Rough figures, taken from calculations and perturbed at random

TiO2, W_Ti bound to a nearest-neighbour Ti vacancy in charge state -2, anatase; approximate r2SCAN; energy barrier for diffusion (excluding formation) (along [1 0 0]): 2.35 eV
hcp Ti, F on interstitial sites; approximate r2SCAN; migration barrier (in all three dimensions): 1.13 eV
Ge, Te_Ge bound to a nearest-neighbour Ge vacancy [-2], diamond-cubic; approximate HSE06; rate-limiting migration barrier (in all three dimensions): 1.15 eV